Estimates for ideal, clean interfaces

crystal; functional; remark; interfacial work of separation [J/m2]
GeSb2Te4(0001) [R-3m] covered by Ga2O3(0001) [R-3c]; estimated r²SCAN+rVV10; -; 0.4
P-3m1 Ag2BaS2(10-11) on R3m KBrO3(11-20); estimated r²SCAN+rVV10; -; 0.45
I41md NbP(101) on P-6m2 ZrTe(11-20); estimated r²SCAN+rVV10; -; 2.27
Pm-3m AuZn(110) on I4/mmm WSi2(110); estimated r²SCAN+rVV10; -; 2.66
Ba3TiS5(001) [I4/mcm] covered by BN(100) [F-43m]; estimated r²SCAN+rVV10; -; 1.53
W(100) [Pm-3n] covered by W5Si3(100) [I4/mcm]; estimated r²SCAN+rVV10; -; 4.76
Bi(01-15) [R-3m] covered by NiGe(101) [Pnma]; estimated r²SCAN+rVV10; -; 1.42
MoB(001) [I41/amd] covered by Fe4N(100) [Pm-3m]; estimated r²SCAN+rVV10; -; 5.07
WB2(0001) [P63/mmc] covered by Pt(110) [Fm-3m]; estimated r²SCAN+rVV10; -; 5.79
Zn(0001) on GaPO4(01−12) (berlinite structure); estimated r²SCAN+rVV10; this method failed a lab check: a work of adhesion's change between two substrates; 0.46
KMgF3(100) [Pm-3m] covered by Al2O3(100) [C2/m]; estimated r²SCAN+rVV10; -; 1.4
NdTe(100) [Fm-3m] covered by PdSb2(100) [Pa-3]; estimated r²SCAN+rVV10; -; 1.26
Ca3Ti2O7(100) [Cmc21] covered by Cu3VSe4(100) [P-43m]; estimated r²SCAN+rVV10; -; 0.99
NiS(02-21) [R3m] covered by In(110) [I4/mmm]; estimated r²SCAN+rVV10; -; 1.17
CaO(100) [Fm-3m] covered by HfO2(001) [P42/nmc]; estimated r²SCAN+rVV10; -; 1.01
Hf3Si2(110) [P4/mbm] covered by FeNi(001) [P4/mmm]; estimated r²SCAN+rVV10; -; 4.44
PtGe2(101) [Pnnm] covered by Ni3P(100) [I-4]; estimated r²SCAN+rVV10; -; 2.7
Ta(110) [Im-3m] covered by V5Si3(100) [I4/mcm]; estimated r²SCAN+rVV10; -; 4.58
Ba2ZnN2(101) [I4/mmm] covered by IrGe(101) [Pnma]; estimated r²SCAN+rVV10; this method failed a lab check: work of separation; 0.92
Pm-3m NiAl(111) on P-3m1 Nd2O2S(0001); estimated r²SCAN+rVV10; this method failed a lab check: work of separation; 2.23
NiMnSb(110) [F-43m] covered by Ag(111) [Fm-3m]; estimated r²SCAN+rVV10; -; 1.89
PtGe2(010) [Pnnm] covered by Ti(10-11) [P63/mmc]; estimated r²SCAN+rVV10; -; 3.51
KBr(110) [Fm-3m] covered by AgGaTe2(101) [I-42d]; estimated r²SCAN+rVV10; -; 0.24
Ce(001) bonded to orthorhombic perovskite-structured SrHfO3(001); estimated r²SCAN+rVV10; this method failed a lab check: a work of adhesion's change between two substrates; 1.8